Estimates, from a fitted model

The ML-estimated characteristic Debye temperature of Fm-3m TiNbTaN2.4C0.6 is on the order of 640 K.